Surrogate-model predictions

At the ML-r2SCAN+rVV10 level, orthorhombic GdAlO₃(100) grown on cubic ScNiBi(110) shows an ideal work of separation of 1.14 J/m².